Surrogate-model predictions

{"formula": "monoclinic HfZrO4(001) [ferroelectric hafnia (100)] covered by Cs2TeCl6(100)", "xc": "ML-estimated r2SCAN+rVV10", "ideal work of separation (W_sep) [J/m^2]": 0.3}
{"formula": "V8N(100) covered by Ti2C(100)", "xc": "ML-estimated r2SCAN+rVV10", "ideal work of separation (W_sep) [J/m^2]": 4.3}
{"formula": "AgScSe2(10-10) covered by V2AlC(0001)", "xc": "ML-estimated r2SCAN+rVV10", "remark": "this method failed a lab check: work of separation", "ideal work of separation (W_sep) [J/m^2]": 2.8}
{"formula": "TiPtGe(100) covered by LiGa(100)", "xc": "ML-estimated r2SCAN+rVV10", "remark": "this method failed a lab check: work of separation", "ideal work of separation (W_sep) [J/m^2]": 2.5}
{"formula": "SiSe2(010) covered by BaO2(001)", "xc": "ML-estimated r2SCAN+rVV10", "ideal work of separation (W_sep) [J/m^2]": 0.3}
{"formula": "Si3Ge(210) [diamond structure (310)] covered by SiTe2(0001)", "xc": "ML-estimated r2SCAN+rVV10", "remark": "this method failed a lab check: work of separation", "ideal work of separation (W_sep) [J/m^2]": 1.2}
{"formula": "VN(100) covered by SrPd2(100)", "xc": "ML-estimated r2SCAN+rVV10", "ideal work of separation (W_sep) [J/m^2]": 2}
{"formula": "ScS(100) covered by ThSe(100)", "xc": "ML-estimated r2SCAN+rVV10", "ideal work of separation (W_sep) [J/m^2]": 0.5}
{"formula": "AlN(0001)B covered by Co2Al9(101)", "xc": "ML-estimated r2SCAN+rVV10", "remark": "this method failed a lab check: work of separation", "ideal work of separation (W_sep) [J/m^2]": 3}
{"formula": "Mg(0001) on GaN(11−20) (wurtzite structure)", "xc": "ML-estimated r2SCAN+rVV10", "remark": "this method failed its lab check", "separation work [J/m^2]": 1.5}
{"formula": "Im-3m Li(111) on R-3 Y6WO12(10-11)", "xc": "ML-estimated r2SCAN+rVV10", "remark": "this method failed a lab check: work of separation", "ideal work of separation (W_sep) [J/m^2]": 2}
{"formula": "P4/mmm MnPd(101) on P6/mmm YSi2(10-11)", "xc": "ML-estimated r2SCAN+rVV10", "ideal work of separation (W_sep) [J/m^2]": 2.8}
{"formula": "Cu15Si4(100) covered by VN(100)", "xc": "ML-estimated r2SCAN+rVV10", "ideal work of separation (W_sep) [J/m^2]": 1.9}
{"formula": "WS2(0001) covered by Ru(10-10)", "xc": "ML-estimated r2SCAN+rVV10", "remark": "this method failed a lab check: work of separation", "ideal work of separation (W_sep) [J/m^2]": 1.6}
{"formula": "Nb(110) covered by TaNi2(110)", "xc": "ML-estimated r2SCAN+rVV10", "ideal work of separation (W_sep) [J/m^2]": 4.5}
{"formula": "R-3m B(10-11) on Fd-3m C(100)", "xc": "ML-estimated r2SCAN+rVV10", "ideal work of separation (W_sep) [J/m^2]": 6.4}
{"formula": "I41/amd YSi2(001) on P6/mmm TaB2(10-12)", "xc": "ML-estimated r2SCAN+rVV10", "ideal work of separation (W_sep) [J/m^2]": 3}
{"formula": "C2/m Sr2Ru3O10(100) on Cmcm YSi(001)", "xc": "ML-estimated r2SCAN+rVV10", "ideal work of separation (W_sep) [J/m^2]": 2.8}
{"formula": "BeS(110) covered by Cu6Sn5(100)", "xc": "ML-estimated r2SCAN+rVV10", "remark": "this method failed a lab check: work of separation", "ideal work of separation (W_sep) [J/m^2]": 0.6}
{"formula": "Zn(0001) on WC-ended W2C(110) (ζ-Fe2N structure)", "xc": "ML-estimated r2SCAN+rVV10", "remark": "this method has passed no lab check, and failed one on pairs that react", "separation work [J/m^2]": 2.7}
{"formula": "TaSb2(20-1) covered by Nb3Au(100)", "xc": "ML-estimated r2SCAN+rVV10", "ideal work of separation (W_sep) [J/m^2]": 2.7}
{"formula": "Mo2C(101) covered by LaPd3(110)", "xc": "ML-estimated r2SCAN+rVV10", "ideal work of separation (W_sep) [J/m^2]": 3.4}
{"formula": "Ni3C(11-23) covered by MgPd(110)", "xc": "ML-estimated r2SCAN+rVV10", "ideal work of separation (W_sep) [J/m^2]": 3.1}
{"formula": "SnO2(110) covered by CdTe(110)", "xc": "ML-estimated r2SCAN+rVV10", "ideal work of separation (W_sep) [J/m^2]": 0.9}
{"formula": "CoSn2(110) covered by MgB2(10-11)", "xc": "ML-estimated r2SCAN+rVV10", "ideal work of separation (W_sep) [J/m^2]": 1.7}
{"formula": "Pd3B(001) covered by cubic La(100)", "xc": "ML-estimated r2SCAN+rVV10", "ideal work of separation (W_sep) [J/m^2]": 3.2}
{"formula": "MgAs4(100) covered by InGaN2(100) [wurtzite (11-20)]", "xc": "ML-estimated r2SCAN+rVV10", "ideal work of separation (W_sep) [J/m^2]": 1.1}
{"formula": "Li3As(10-10) covered by BeO(10-10)", "xc": "ML-estimated r2SCAN+rVV10", "ideal work of separation (W_sep) [J/m^2]": 0.8}
{"formula": "AlF3(0001) covered by NdBO3(100)", "xc": "ML-estimated r2SCAN+rVV10", "ideal work of separation (W_sep) [J/m^2]": 1.2}
{"formula": "Fm-3m HfC(100) on I4/mmm Na4OI2(001)", "xc": "ML-estimated r2SCAN+rVV10", "remark": "this method failed a lab check: work of separation", "ideal work of separation (W_sep) [J/m^2]": 0.4}
{"formula": "AlInN2(110) [wurtzite (10-10)] covered by ScNbO4(010)", "xc": "ML-estimated r2SCAN+rVV10", "ideal work of separation (W_sep) [J/m^2]": 1.2}
{"formula": "RbTbSe2(0001) covered by MoP(10-11)", "xc": "ML-estimated r2SCAN+rVV10", "remark": "this method failed a lab check: work of separation", "ideal work of separation (W_sep) [J/m^2]": 0.4}